Machine-learning estimates, not calculations

According to ML-estimated HSE06, barium on the hafnium site next to substitutional phosphorus on the oxygen sublattice in monoclinic HfO2 has a stabilization energy of the pair in Ba_Hf(-2) + P_O(-1) → Ba_Hf–P_O(-3) of -0.21 eV.